Machine-learning estimates, not calculations

ML-estimated r²SCAN+rVV10 gives a film of monoclinic SrGa4O7(100) on cubic CsPbBr3(100) a W_sep of 0.97 J m-2. ML-estimated r²SCAN+rVV10 gives P63/mmc Pm(0001) on P-3m1 Ge2Sb2Te5(0001) (remark: this method failed a lab check: work of separation) a W_sep of 1.9 J m-2. ML-estimated r²SCAN+rVV10 predicts that Li(110) on WC-ended W2C(110) (ζ-Fe2N structure) (remark: this method has passed no lab check, and failed one on pairs that react) has a W_sep of 2.72 J m-2. ML-estimated r²SCAN+rVV10 predicts that R-3 BaSnF6(10-10) on Fm-3m LaN(100) has a W_sep of 1.06 J m-2. ML-estimated r²SCAN+rVV10 predicts that the interface between Rh(111) and WO2(100) (tugarinovite structure) (remark: this method has passed no lab check, and failed one on pairs that react) has a W_sep of 2.23 J m-2. ML-estimated r²SCAN+rVV10 gives a film of cubic NbRh3(100) on cubic TiIr3(100) a W_sep of 7.38 J m-2. ML-estimated r²SCAN+rVV10 predicts that the interface between Y(0001) and LiGaO2(100) (β-NaFeO2 structure) (remark: this method failed a lab check: a work of adhesion's change between two substrates) has a W_sep of 2.7 J m-2. ML-estimated r²SCAN+rVV10 predicts that a film of cubic Ta(110) on hexagonal BeO(11-20) (remark: this method failed a lab check: work of separation) has a W_sep of 1.31 J m-2. ML-estimated r²SCAN+rVV10 predicts that the interface between Al(001) and Si-terminated Mo3Si(110) (A15 structure) (remark: this method has passed no lab check, and failed one on pairs that react) has a W_sep of 2.45 J m-2. ML-estimated r²SCAN+rVV10 predicts that a film of cubic FeRh(100) on cubic Nb(111) has a W_sep of 4.52 J m-2. ML-estimated r²SCAN+rVV10 predicts that a film of cubic FeRh(110) on tetragonal Nb4N5(100) has a W_sep of 2.49 J m-2. ML-estimated r²SCAN+rVV10 predicts that a film of rhombohedral Pd20Te7(11-20) on orthorhombic HfSi(001) has a W_sep of 3.23 J m-2. ML-estimated r²SCAN+rVV10 gives a film of cubic RuGe(100) on cubic SiC2N4(100) a W_sep of 1.15 J m-2. ML-estimated r²SCAN+rVV10 predicts that a film of rhombohedral NaTmS2(10-14) on cubic SiGe(110) has a W_sep of 0.91 J m-2. ML-estimated r²SCAN+rVV10 predicts that a film of monoclinic NbTe2(10-1) on cubic TiRu(110) has a W_sep of 1.9 J m-2. ML-estimated r²SCAN+rVV10 gives a film of cubic V(110) on cubic TbMg(110) a W_sep of 2.83 J m-2. ML-estimated r²SCAN+rVV10 gives a film of cubic ScS(100) on hexagonal Tl(10-10) a W_sep of 0.62 J m-2. ML-estimated r²SCAN+rVV10 predicts that a film of cubic V3Sn(100) on monoclinic BiVO4(110) (remark: this method failed a lab check: work of separation) has a W_sep of 2.07 J m-2. ML-estimated r²SCAN+rVV10 gives P63/mmc Ta4AlC3(0001) on Pm-3m Cu3Au(100) a W_sep of 4.49 J m-2. ML-estimated r²SCAN+rVV10 predicts that a film of tetragonal RuO2(110) on orthorhombic RuSb2(010) (remark: this method failed a lab check: work of separation) has a W_sep of 1.55 J m-2. ML-estimated r²SCAN+rVV10 gives a film of cubic Nb(111) on cubic Al(100) a W_sep of 3.85 J m-2. ML-estimated r²SCAN+rVV10 gives Pd(001) on Si-ended Mo3Si(110) (A15 structure) (remark: this method has passed no lab check, and failed one on pairs that react) a W_sep of 4.3 J m-2. ML-estimated r²SCAN+rVV10 gives R-3m Ti5Al2C3(0001) on Fd-3m HfW2(111) a W_sep of 5.63 J m-2. ML-estimated r²SCAN+rVV10 gives a film of tetragonal Cr5B3(101) on hexagonal Ta2GaC(0001) a W_sep of 5.81 J m-2. ML-estimated r²SCAN+rVV10 predicts that P42/m La2Pd2O5(110) on F-43m AlP(110) has a W_sep of 1.26 J m-2. ML-estimated r²SCAN+rVV10 predicts that P-3m1 TiTe2(0001) on Pmn21 Cu2MgSiSe4(010) (remark: this method failed a lab check: work of separation) has a W_sep of 0.33 J m-2. ML-estimated r²SCAN+rVV10 predicts that Cmcm Fe3Al2Si4(001) on P-3m1 PtS2(0001) (remark: this method failed a lab check: work of separation) has a W_sep of 1.9 J m-2. ML-estimated r²SCAN+rVV10 gives Fm-3m YP(100) on Amm2 BaTiO3(100) (remark: this method failed a lab check: work of separation) a W_sep of 1.99 J m-2. ML-estimated r²SCAN+rVV10 gives a film of cubic PbS(110) on tetragonal PrOBr(001) a W_sep of 0.32 J m-2. ML-estimated r²SCAN+rVV10 gives a film of cubic Cs2GeF6(111) on cubic NaI(100) a W_sep of 0.19 J m-2. ML-estimated r²SCAN+rVV10 predicts that a film of tetragonal Hf5Te4(110) on orthorhombic Cd2GeAs4(001) (remark: this method failed a lab check: work of separation) has a W_sep of 1.05 J m-2. ML-estimated r²SCAN+rVV10 gives a film of tetragonal TiH2(112) on orthorhombic Te2SO7(010) (remark: this method failed a lab check: work of separation) a W_sep of 0.8 J m-2.